Estimates, from a fitted model

Columns: ML-estimated Debye temperature [K]; ML-estimated melting point [kelvins]; ML-estimated mean atomic volume [Å³]; ML-estimated total thermal conductivity [W/(m K)]; ML-estimated compression modulus [GPa]
Zr1.89Al2.11 intermetallic = 430 1892 19.35 21.6 107
LaCuSi3 (lanthanum copper silicide) (I4mm) = 430 1452 18.01 28.3 100
SrGa0.59Al0.41Ge (strontium gallium aluminum germanide) = 280 1269 25.0 11.6 50
AuMoGe3 (gold molybdenum germanide) = 290 1174 16.85 11.0 131
Sr2S3(AsO)2 (I4/mmm) = 250 1044 21.5 1.36 36.7
NbReB (niobium rhenium boride) (Ima2) = 480 2679 12.38 27.0 320
Fe0.72Ni0.28 intermetallic (Fm-3m) = 400 1535 12.08 63 126
CaNiAs (calcium nickel arsenide) (I41md) = 310 1429 19.46 15.1 76
LaNiRbN (lanthanum nickel rubidium nitride) = 180 1132 25.4 2.61 40.3
Li2Hf2Sb2O = 230 1626 17.95 2.09 81
EuGa3.9Si0.1 (europium gallium silicide) = 260 951 20.7 13.1 56
Fe6Mo6C (iron molybdenum carbide) = 460 1778 12.67 7.2 260
NbReGe (niobium rhenium germanide) = 320 2174 15.59 7.8 232
AlCo3C = 530 1536 10.34 19.8 201
AlN0.95S0.05 = 900 2659 10.77 41.8 199
Ga2NiSm intermetallic = 310 1398 18.42 17.4 91